Estimated by a model fitted to DFT

Compound & Functional & Remark & Work of separation W_sep [J m⁻²] \\
\hline
Pcca BiGaO₃ (100) on a Pnma SrCO₃ (101) substrate & ML-predicted r2SCAN+rVV10 & - & 0.96 \\
Cu3Au(111) on ReO3(110) (rhenium trioxide structure) & ML-predicted r2SCAN+rVV10 & this method has passed no lab check, and failed one on pairs that react & 0.84 \\
P63mc MoN(10-10) on Fm-3m Co2FeAl(100) & ML-predicted r2SCAN+rVV10 & - & 4.28 \\
Fd-3m LaPt2(110) on I4/mmm TiH2(101) & ML-predicted r2SCAN+rVV10 & - & 2.29 \\
P6₃/mmc AuSn (101̄0) on an Ibam Na₃AgO₂ (001) substrate & ML-predicted r2SCAN+rVV10 & this method failed a lab check: work of separation & 0.88 \\
I4/mmm Ca2ZnN2(001) on Pa-3 PtP2(100) & ML-predicted r2SCAN+rVV10 & - & 0.98 \\
I-4 Zr3Te(100) on Fm-3m Co2FeGa(100) & ML-predicted r2SCAN+rVV10 & - & 3.47 \\
Pnma GeS (100) on a P2/c ZnWO₄ (110) substrate & ML-predicted r2SCAN+rVV10 & - & 0.47 \\
Fm-3m CaTe(100) on P4/nmm PbBrF(001) & ML-predicted r2SCAN+rVV10 & - & 0.24 \\
F4̄3m NiMnSb (100) on a P4₂/mnm MoO₂ (100) substrate & ML-predicted r2SCAN+rVV10 & - & 1.75 \\
TiAl (101)/Nb₂O₅ (111) (B-type pentoxide structure) & ML-predicted r2SCAN+rVV10 & this method failed a lab check: a work of adhesion's change between two substrates & 2.27 \\
Fd3̄m ZrW₂ (100) on an I4/mcm W₂B (101) substrate & ML-predicted r2SCAN+rVV10 & - & 5.36 \\
P4/mbm YB4(001) on R-3m BaGeF6(10-10) & ML-predicted r2SCAN+rVV10 & this method failed a lab check: work of separation & 1.86 \\
R3̄m Y₂C (0001) on a P3̄m1 Ce₂N₂Se (011̄1) substrate & ML-predicted r2SCAN+rVV10 & this method failed a lab check: work of separation & 2.18 \\
Pm3̄m ScPd₃ (110) on a Fd3̄m ZrMo₂ (110) substrate & ML-predicted r2SCAN+rVV10 & - & 4.59 \\
R-3m Bi2Te2Se(0001) on P63/m Sr3GaN3(10-11) & ML-predicted r2SCAN+rVV10 & - & 0.55 \\
Fd-3m Ge(100) on Cmcm AgCuS(110) & ML-predicted r2SCAN+rVV10 & - & 1.61 \\
R3m CsGeI₃ (112̄0) on a Fd3̄m ZnRh₂O₄ (110) substrate & ML-predicted r2SCAN+rVV10 & - & 1.86 \\
P-6m2 MoC(11-20) on P63/mmc WB2(10-12) & ML-predicted r2SCAN+rVV10 & - & 3.54 \\
P6₃/mmc Ti₂AlC (0001) on a Fd3̄m LuRh₂ (100) substrate & ML-predicted r2SCAN+rVV10 & - & 4.34 \\
Pnma PtSi (100) on a P6₃/mmc Ti₃AlC₂ (0001) substrate & ML-predicted r2SCAN+rVV10 & - & 4.4 \\
P-3m1 Ta2C(10-10) on F-43m BN(110) & ML-predicted r2SCAN+rVV10 & this method failed a lab check: work of separation & 2.53 \\
I4/mmm WSi2(110) on Pm-3m CoAl(111) & ML-predicted r2SCAN+rVV10 & - & 4.93 \\
Amm2 BaTiO₃ (100) on a Fm3̄m KBr (100) substrate & ML-predicted r2SCAN+rVV10 & - & 0.47 \\